Surrogate-model predictions

baddeleyite-type HfO2, nearest-neighbor pair of a Sc atom occupying a Hf site and a Li_Hf substitution
functional: ML-HSE06
remark: shallow levels aren't counted
-2/-4 thermodynamic level below the CBM: 3.61 eV